# Machine-learning estimates for known or invented materials

ML-r2SCAN+rVV10 with HSE06 band edges predicts that the orthorhombic KO(010)/cubic SiGe(110) interface has a valence offset (film less substrate) of -1.11 eV.
ML-r2SCAN+rVV10 with HSE06 band edges predicts that the orthorhombic SrCaSi(001)/tetragonal Cs₂HgO₂(001) interface has a valence offset (film less substrate) of 3.19 eV.
ML-r2SCAN+rVV10 with HSE06 band edges predicts that the tetragonal Rb₂HgO₂(101)/rhombohedral NaRhO₂(0001) interface has a valence offset (film less substrate) of -1.43 eV.
ML-r2SCAN+rVV10 with HSE06 band edges predicts that the cubic RbF(100)/trigonal CaCd₂As₂(0001) interface has a valence offset (film less substrate) of -5.23 eV.
ML-r2SCAN+rVV10 with HSE06 band edges predicts that the monoclinic Ta₂O₅(100)/orthorhombic GeS(100) interface has a valence offset (film less substrate) of -3.56 eV.
ML-r2SCAN+rVV10 with HSE06 band edges predicts that the tetragonal Ba₂PbO₄(110)/orthorhombic Ca₂SnO₄(010) interface has a valence offset (film less substrate) of 0.44 eV.
ML-r2SCAN+rVV10 with HSE06 band edges gives the orthorhombic perovskite NaMgF₃(010)/zircon-type NbBO₄(110) interface a valence offset (film less substrate) of -1.96 eV.
ML-r2SCAN+rVV10 with HSE06 band edges gives the tetragonal PbTiO₃(210)/cubic Cu₃NbS₄(110) interface, fit 3 a valence offset (film less substrate) of -0.64 eV.
ML-r2SCAN+rVV10 with HSE06 band edges gives the rhombohedral RbPrSe₂(0001)/antifluorite K₂S(111) interface, fit 2 (remark: 4f levels left out) a valence offset (film less substrate) of 0.31 eV.
ML-r2SCAN+rVV10 with HSE06 band edges gives R-3m CuCrO2(11-20) on P63mc ZnO(10-10) a valence offset (film less substrate) of 1.25 eV.
ML-r2SCAN+rVV10 with HSE06 band edges predicts that the orthorhombic SnWO₄(010)/cubic C(111) interface has a valence offset (film less substrate) of 0.57 eV.
ML-r2SCAN+rVV10 with HSE06 band edges gives the monoclinic PbTi₃O₇(101)/SrSO₄(100) (Cmcm) interface a valence offset (film less substrate) of 1.67 eV.
ML-r2SCAN+rVV10 with HSE06 band edges gives P-3m1 La2O3(0001) on Pnma K2SO4(001) a valence offset (film less substrate) of 1.44 eV.
ML-r2SCAN+rVV10 with HSE06 band edges gives the tetragonal KAlF₄(102)/high-temperature BaSiO₃(001) interface a valence offset (film less substrate) of -3.14 eV.
ML-r2SCAN+rVV10 with HSE06 band edges predicts that C2/m MgV2O6(001) on R-3c Al2O3(0001) has a valence offset (film less substrate) of -0.66 eV.
ML-r2SCAN+rVV10 with HSE06 band edges predicts that the monoclinic Ba₃As₁₄(001)/cubic InP(110) interface has a valence offset (film less substrate) of -0.32 eV.